Formula & Space group & Functional & Mean interband ε2 from 800 to 2500 nm \\
\hline
Y₃Ge & No. 221 & ML-r2SCAN meta-GGA & 32 \\
Si₃Mn & No. 187 & ML-r2SCAN meta-GGA & 18 \\
Y₅Si₃C & No. 193 & ML-r2SCAN meta-GGA & 21 \\
Ru2GaGe & Cmcm & ML-r2SCAN meta-GGA & 16 \\
Zr2IrN & P2/m & ML-r2SCAN meta-GGA & 30 \\
MoNi₂Br & No. 123 & ML-r2SCAN meta-GGA & 23 \\
La₃Rh₃Ga₈ & No. 71 & ML-r2SCAN meta-GGA & 35 \\
Au₆Mn₅As & No. 71 & ML-r2SCAN meta-GGA & 45 \\
V₈C₄N₃ & No. 12 & ML-r2SCAN meta-GGA & 49 \\
La₂Ag₃Al₄Si & No. 115 & ML-r2SCAN meta-GGA & 32 \\
Mn₂Pt₈Zn & No. 12 & ML-r2SCAN meta-GGA & 63 \\
Nd₄TiPt & No. 216 & ML-r2SCAN meta-GGA & 51 \\